Estimates, from a fitted model

# ML-estimated enthalpy of formation ΔH_f [eV/atom]; ML-estimated volume per atom [Å³]; ML-estimated Debye temperature [K]
Sc4Zn6S11: -1.52, 20, 331
TiAl4S8: -1.34, 19.8, 404
TaIn2: -0.02, 22, 239
Hf2As2O: -1.72, 20, 231
Nd3Fe7SnO17: -2.31, 12.2, 440
Na2PdO3 (#12): -1.25, 11.1, 441
InCo3: 0.02, 13.2, 286
Na4WSeO8: -1.92, 13.3, 349